Task: estimate the ML-r²SCAN result for BaRhP2O8 in P-3.
Answer: E_f -2.25 eV atom⁻¹

Q: What does an ML model of a dielectric-dependent hybrid + spin-orbit coupling give for La0.5Bi0.5Al0.25Sc0.75O3/AgTaO3 on LaAlO3(001) (remark: this method failed a lab check)?
A: The VBM of La0.5Bi0.5Al0.25Sc0.75O3 relative to AgTaO3 is 0.25 eV.